Predictions of a model fitted to DFT for materials that may not exist (not first-principles results)

We ran an ML model of a dielectric-dependent hybrid with spin–orbit coupling on BaHf0.75Ti0.25O3/Ba0.5Pb0.5TiO3 on Sr0.5Pb0.5TiO3(001) (remark: this method failed a lab check) and found that its CBM of Ba0.5Pb0.5TiO3 relative to BaHf0.75Ti0.25O3 is -0.81 eV.